Estimated by a model fitted to DFT

Q: What does ML-estimated r²SCAN give for copper hopping between interstitial positions in HfO$_2$ [Pca2$_1$] (polar orthorhombic, charge state -1)?
A: The migration barrier is 1.12 eV.

Q: What does ML-predicted HSE06 give for an iron interstitial next to arsenic incorporated on the oxygen sublattice in wurtzite OZn [P6$_3$mc] (remark: shallow levels aren't counted)?
A: The (3+/2+) defect level above the top of the valence band is 0.21 eV.

Q: What does ML-predicted HSE06 give for a vanadium interstitial next to a substitutional silver dopant in diamond cubic Si?
A: The pairing energy (neutral pair from neutral constituents, energy cost of separating the pair) is 2.04 eV.

Task: estimate the ML-HSE06 result for a silicon self-interstitial next to vanadium incorporated on the silicon sublattice in 4H-CSi.
Answer: pairing energy ((vanadium$_{\mathrm{Si}}$-Si$_{\mathrm{i}}$)$^{-}$ formed from vanadium$_{\mathrm{Si}}^{-}$ + Si$_{\mathrm{i}}^{0}$, energy cost of separating the pair) 2.09 eV